According to ML-GGA-PBEsol, Ba3Cu10Pt4W3 in P4mm has a G of 35.9 GPa.
At the ML-HSE level, an indium substitutional on lead (In$_{Pb}$) in NaPbB$_{5}$O$_{9}$ in No. 14 (remark: further charges may be stable) shows a (+/0) donor level above the valence band of 2.64 eV.